Task: estimate the ML model of the study of a defect (r2SCAN, against HSE06's band edges, with one trapped carrier's self-interaction removed) result for the point defect La_Ca in Ca2RhNbO6 (P21/c) (remark: further charges may be stable).
Answer: energy of formation of the defect with the Fermi energy at the gap centre, in the growth limit that favours it 0.04 eV

Q: What does ML-r2SCAN+rVV10 with HSE06 band edges give for KHgF3(100) [Pm-3m] on a Ge(110) [Fd-3m] substrate?
A: The valence band offset of the film with respect to the substrate is -2.08 eV.

Q: What does an ML model of a dielectric-dependent hybrid with spin–orbit coupling give for the PbHfO3/BaxSr1−xTiO3 (x = 0.5) interface on LSAT(001) (remark: this method failed a lab check)?
A: The conduction band offset of the second layer with respect to the first layer is -0.35 eV.

Q: What does ML-BEEF-vdW, on RPBE's structures give for a SnSb4Se7(10-13) slab (P-3m1)?
A: The BEEF-vdW hydrogen adsorption energy E_ads is 0.62 eV.

Q: What does ML-r2SCAN with HSE06's shift give for amorphous B56Fe26Si18 oxide (remark: a learned potential made the glass; this method failed a lab check)?
A: The predicted Eg (Tauc) is 4.80 eV.

Task: estimate the ML-r2SCAN result for AgZnAl (Imm2).
Answer: mean linear CTE at 300 K 20.7 10⁻⁶/K

Task: estimate the ML-r2SCAN+rVV10 result for an YSe2(100) slab (P21/c).
Answer: valence band maximum below the vacuum level 5.62 eV

Q: What does an ML model of the study of adsorption in HSE06+D4 (starting from r2SCAN's structures) give for the (111) surface of Ba2CaSnSO8 (P2)?
A: The HSE06+D4 adsorption energy of hydrogen is -0.59 eV.